Surrogate-model predictions

Co3O4 (100)/Ba2MgWO6 (100) junction by ML-predicted r²SCAN+rVV10 → interface separation energy 2.41 J/m2
Pt (001)/NiSi (111) stack by ML-predicted r²SCAN+rVV10 (remark: this method has passed no lab check, and failed one on pairs that react) → work of interfacial separation per unit area 4.38 J/m2
Nb2C (100)/PtTe (0001) junction by ML-predicted r²SCAN+rVV10 → interface separation energy 2.02 J/m2
P42/nmc ZrO2(101) on R-3m BaNiF6(11-20) by ML-predicted r²SCAN+rVV10 → interface separation energy 0.76 J/m2
Rb2S (110)/InGaSb2 (100) [zincblende (110)] junction by ML-predicted r²SCAN+rVV10 → interface separation energy 0.55 J/m2
TaC (100)/InSb (110) junction by ML-predicted r²SCAN+rVV10 (remark: this method failed a lab check: work of separation) → interface separation energy 0.8 J/m2
HoHg (110)/RbBr (100) junction by ML-predicted r²SCAN+rVV10 (remark: this method failed a lab check: work of separation) → interface separation energy 0.44 J/m2
Fm-3m TbTe(100) on R-3m B6As(0001) by ML-predicted r²SCAN+rVV10 (remark: this method failed a lab check: work of separation) → interface separation energy 1.65 J/m2
Mo3Ga (100)/TaNi2 (112) junction by ML-predicted r²SCAN+rVV10 → interface separation energy 4.86 J/m2
Pm-3m LuPd(111) on Fm-3m Ir(111) by ML-predicted r²SCAN+rVV10 → interface separation energy 4.07 J/m2
ZrC (100)/PdAs2 (100) junction by ML-predicted r²SCAN+rVV10 → interface separation energy 1.46 J/m2
P63/mmc Cr2AlC(0001) on Pm-3m Ni3Si(111) by ML-predicted r²SCAN+rVV10 → interface separation energy 5.19 J/m2
Pm-3m VTc(111) on Pnma TiSi(001) by ML-predicted r²SCAN+rVV10 → interface separation energy 4.05 J/m2
NaH (100)/BaMg2Bi2 (0001) junction by ML-predicted r²SCAN+rVV10 → interface separation energy 0.51 J/m2
Hf2S (0001)/Ca2Ge (001) junction by ML-predicted r²SCAN+rVV10 (remark: this method failed a lab check: work of separation) → interface separation energy 1.92 J/m2
Hf2S (0001)/Sm (0001) junction by ML-predicted r²SCAN+rVV10 → interface separation energy 3.16 J/m2
PbSe (100)/Ca2ZnN2 (001) junction by ML-predicted r²SCAN+rVV10 → interface separation energy 0.65 J/m2
Im-3m Cs(110) on Im-3m Ta(100) by ML-predicted r²SCAN+rVV10 → interface separation energy 0.67 J/m2
Nb3S4 (11-20)/NbB2 (11-20) junction by ML-predicted r²SCAN+rVV10 → interface separation energy 1.85 J/m2
Pt3Ge (101)/IrSi (010) junction by ML-predicted r²SCAN+rVV10 → interface separation energy 3.39 J/m2
CuAu (101)/HfSi (111) stack by ML-predicted r²SCAN+rVV10 (remark: this method has passed no lab check, and failed one on pairs that react) → work of interfacial separation per unit area 2.6 J/m2
TiSi (001)/AuZn (110) junction by ML-predicted r²SCAN+rVV10 → interface separation energy 2.48 J/m2
La(111) on SiO2(0001) (quartz structure) by ML-predicted r²SCAN+rVV10 (remark: this method failed a lab check: a work of adhesion's change between two substrates) → work of interfacial separation per unit area 0.39 J/m2
Mo5Si3 (101)/ScNiSb (110) junction by ML-predicted r²SCAN+rVV10 (remark: this method failed a lab check: work of separation) → interface separation energy 2.64 J/m2
Ti (0001)/IrSi (011) junction by ML-predicted r²SCAN+rVV10 → interface separation energy 4.69 J/m2
TiAlN2 (001) [rock salt (100)]/ZnTe (100) junction by ML-predicted r²SCAN+rVV10 (remark: this method failed a lab check: work of separation) → interface separation energy 1.06 J/m2
bcc W (100)/Zr5Te4 (110) junction by ML-predicted r²SCAN+rVV10 → interface separation energy 2.64 J/m2
Ag (111)/BaO (110) stack by ML-predicted r²SCAN+rVV10 (remark: this method failed a lab check: a work of adhesion's change between two substrates) → work of interfacial separation per unit area 0.78 J/m2
Im-3m Fe(110) on Fd-3m PrMg2(110) by ML-predicted r²SCAN+rVV10 → interface separation energy 2.99 J/m2
SiC2N4 (111)/Mg2Sn (111) junction by ML-predicted r²SCAN+rVV10 → interface separation energy 1.05 J/m2
P63mc CdS(0001)B on R-3m KPrS2(0001) by ML-predicted r²SCAN+rVV10 → interface separation energy 0.64 J/m2
P-6m2 LiPd(0001) on Fm-3m SrF2(111) by ML-predicted r²SCAN+rVV10 (remark: this method failed a lab check: work of separation) → interface separation energy 0.64 J/m2